Values estimated by a neural network for real and hypothetical materials (not first-principles results):

[ML-r2SCAN+rVV10] Bi2Al4S9(001) [P2_1/m] with a Bi2S3(100) [Pnma] overlayer (remark: this method failed a lab check): W_sep = 0.39 J/m2
[ML-r2SCAN+rVV10] MgNb2O6(100) [Pbcn] with a BeSe(110) [F-43m] overlayer (remark: this method failed a lab check): W_sep = 0.79 J/m2
[ML-r2SCAN+rVV10] P4/mmm TaRu(101) on Fd-3m Si(100) (remark: this method failed a lab check): W_sep = 3.48 J/m2
[ML-r2SCAN+rVV10] I4/mmm Pt2Si(112) on C2/m AlNbO4(110) (remark: this method failed a lab check): W_sep = 0.89 J/m2
[ML-r2SCAN+rVV10] Pnma SrY2O4(001) on Cmc21 SrBi2Ta2O9(100) (remark: this method failed a lab check): W_sep = 1.63 J/m2
[ML-r2SCAN+rVV10] LaGa2(10-12) [P6/mmm] with an IrSi(101) [Pnma] overlayer, fit 4 (remark: this method failed a lab check): W_sep = 2.84 J/m2
[ML-r2SCAN+rVV10] BaMg2Sb2(10-11) [P-3m1] with a LaCrO3(001) [Pnma] overlayer, fit 2 (remark: this method failed a lab check): W_sep = 0.97 J/m2
[ML-r2SCAN+rVV10] P-1 CaGe2O5(10-1) on P63/mmc Mg(0001) (remark: this method failed a lab check): W_sep = 2.20 J/m2
[ML-r2SCAN+rVV10] Fd-3m Si(100) on I-42d CuGaSe2(110) (remark: this method failed a lab check): W_sep = 1.41 J/m2
[ML-r2SCAN+rVV10] TaN(100) [Fm-3m] with a Dy(0001) [P6_3/mmc] overlayer (remark: this method failed a lab check): W_sep = 3.03 J/m2
[ML-r2SCAN+rVV10] F-43m GaAs(111)A on Pm-3m BaSnO3(100) (remark: this method failed a lab check): W_sep = 1.47 J/m2
[ML-r2SCAN+rVV10] ScB2(10-11) [P6/mmm] with a Ni2Ge(001) [Pnma] overlayer (remark: this method failed a lab check): W_sep = 3.56 J/m2
[ML-r2SCAN+rVV10] SeO2(100) [P4_2/mbc] with a GaSe(0001) [P-6m2] overlayer (remark: this method failed a lab check): W_sep = 0.14 J/m2
[ML-r2SCAN+rVV10] MoS2(0001) [P6_3/mmc] with a RbHoS2(10-14) [R-3m] overlayer (remark: this method failed a lab check): W_sep = 0.33 J/m2
[ML-r2SCAN+rVV10] F-43m AgI(111)A on P-3m1 BaMg2P2(0001) (remark: this method failed a lab check): W_sep = 0.74 J/m2
[ML-r2SCAN+rVV10] KAs(001) [P2_12_12_1] with a RbO(001) [Immm] overlayer (remark: this method failed a lab check): W_sep = 0.35 J/m2
[ML-r2SCAN+rVV10] Mg(10-10) [P6_3/mmc] with a SrNb4O6(001) [P4/mmm] overlayer, fit 4 (remark: this method failed a lab check): W_sep = 1.17 J/m2
[ML-r2SCAN+rVV10] MgTa2O6(100) [P4_2/mnm] with a Cr(100) [Im-3m] overlayer (remark: this method failed a lab check): W_sep = 1.63 J/m2
[ML-r2SCAN+rVV10] CuInS2(101) [I-42d] with a Bi2Se3O10(100) [C2/c] overlayer (remark: this method failed a lab check): W_sep = 0.49 J/m2
[ML-r2SCAN+rVV10] YSF(0001) [P6_3/mmc] with an YNbO4(010) [C2/c] overlayer (remark: this method failed a lab check): W_sep = 1.09 J/m2
[ML-r2SCAN+rVV10] Ba4Sb2O(001) [I4/mmm] with a BaO(100) [Fm-3m] overlayer (remark: this method failed a lab check): W_sep = 0.56 J/m2
[ML-r2SCAN+rVV10] TeO2(110) [P4_12_12] with a Si3N4(10-10) [P31c] overlayer (remark: this method failed a lab check): W_sep = 2.24 J/m2
[ML-r2SCAN+rVV10] Fd-3m Ti2C(100) on R-3m B6O(0001) (remark: this method failed a lab check): W_sep = 4.08 J/m2
[ML-r2SCAN+rVV10] CoCr2O4(100) [Fd-3m] with a ZnTe(110) [F-43m] overlayer (remark: this method failed a lab check): W_sep = 0.97 J/m2